Machine-learning estimates, not calculations

[ML-r²SCAN+rVV10] Ge(100)/NdS2(100) stack: work of interfacial separation = 1.08 J m-2
[ML-r²SCAN+rVV10] Fm-3m Ir2P(110) on F-43m AlAs(100) (remark: this method failed a lab check: work of separation): work of interfacial separation = 2.77 J m-2
[ML-r²SCAN+rVV10] P-421c Pd4S(100) on P63/mmc Zr(10-11): work of interfacial separation = 4.79 J m-2
[ML-r²SCAN+rVV10] HfSe2(0001)/SrGa2Te4(110) stack: work of interfacial separation = 0.22 J m-2
[ML-r²SCAN+rVV10] Sr(0001)/TiSi2(111) (Fddd) stack: work of interfacial separation = 1.88 J m-2
[ML-r²SCAN+rVV10] TiRu(111)/Cu3Sn(021) stack: work of interfacial separation = 3.72 J m-2
[ML-r²SCAN+rVV10] NiB(010)/LaSe(100) stack: work of interfacial separation = 1.89 J m-2
[ML-r²SCAN+rVV10] P4/mbm Ta3B2(110) on Pm-3m Ni3Ge(111): work of interfacial separation = 4.54 J m-2
[ML-r²SCAN+rVV10] CuAu(001)/PdTe2(0001) stack: work of interfacial separation = 2 J m-2
[ML-r²SCAN+rVV10] V8N(110)/TaB2(10-12) stack: work of interfacial separation = 6.2 J m-2
[ML-r²SCAN+rVV10] BaNb7O9(001)/BaMoO3(111) stack: work of interfacial separation = 1.76 J m-2
[ML-r²SCAN+rVV10] TaN(11-20) (P-6m2)/Ta2O5(100) stack (remark: this method failed a lab check: work of separation): work of interfacial separation = 2.93 J m-2